# Neural-network predictions for real and hypothetical materials

formula & symmetry & method & energy offset ΔE to the next same-spin valence band [eV] \\
\hline
K$_3$Pu$_3$In$_6$Ag$_2$Te$_{16}$ & P-1, #2 & ML-r²SCAN+rVV10 & 0.041 \\
UAg$_{3}$F$_{7}$ & Cm, monoclinic & ML-r²SCAN+U & 0.044 \\
MnAg6Sn3Se6S4 & R3m & ML-r2SCAN & 0.008 \\
Cu$_3$WO$_6$ & R-3, #148 & ML-r²SCAN+U & 0.001 \\
C$_{10}$H$_8$AgNiN$_5$O$_8$ & P-1, #2 & ML-r²SCAN+rVV10 & 0.099 \\
KCuAsBr$_6$ & C2, #5 & ML-r²SCAN+rVV10 & 0.124 \\
SrYFeO$_4$ & P1, #1 & ML-r²SCAN+U & 0.058 \\
TlMoRuO$_6$ & P312, #149 & ML-r²SCAN+U & 0.262 \\
K5Li2U2CrBr18 & P-31c & ML-r²SCAN+U+rVV10 & 0.004 \\
Sn2CoO5 & C2/c & ML-r²SCAN+U & 0.016 \\
Sr$_3$Cu$_2$O$_4$Cl$_2$ & I4/mmm, #139 & ML-r2SCAN & 0.001 \\
Cd$_3$MoCl$_6$ & P2$_1$/c, #14 & ML-r²SCAN+U & 0.006 \\
Cs2CuPbCl6 & P-3m1 & ML-r²SCAN+U+rVV10 & 0.271 \\
Li9Mg10Np5Ag6S30 & P-1 & ML-r2SCAN & 0.077 \\
CoRu$_{11}$O$_{48}$ & P1, #1 & ML-r²SCAN+rVV10 & 0.037 \\
K6NaPu4AgTe12 & C2/c & ML-r²SCAN+rVV10 & 0.019 \\